A fitted model's guesses for possibly hypothetical materials (not first-principles results)

At the ML-r2SCAN level, a neutral nickel monovacancy in W₂NiSc₃ in Pmm2, No. 25 (under nickel-rich conditions) shows a defect formation energy of 1.8 eV.
According to ML-r2SCAN, a neutral chromium monovacancy in KCr₂₁S₃₆ in P3̄m1, No. 164 (under chromium-rich conditions) has a defect formation energy of 3.8 eV.
According to ML-r2SCAN+rVV10, a neutral Sn vacancy in Sn2GeRuS4 in P1 (Sn-rich) has a defect formation energy of 2.4 eV.
At the ML-r2SCAN level, a neutral nitrogen monovacancy in Sc₃YN in C2/c, No. 15 (under nitrogen-rich conditions) shows a defect formation energy of 4.5 eV.
According to ML-r2SCAN+rVV10, a neutral sulfur monovacancy in LiGa₃As₂S₂ in P4̄m2, No. 115 (under sulfur-rich conditions) has a defect formation energy of 3.9 eV.
At the ML-r2SCAN level, a neutral oxygen monovacancy in Mn₃As₇O₂₀ in Cmmm, No. 65 (under oxygen-rich conditions) shows a defect formation energy of 2.2 eV.
At the ML-r2SCAN level, a neutral nickel monovacancy in Ca₆MgNi₃ in P2₁/m, No. 11 (under nickel-rich conditions) shows a defect formation energy of 0.2 eV.
According to ML-r2SCAN+rVV10, a neutral selenium monovacancy in BaCuSe in P6₃/mmc, No. 194 (under selenium-rich conditions) has a defect formation energy of 4.6 eV.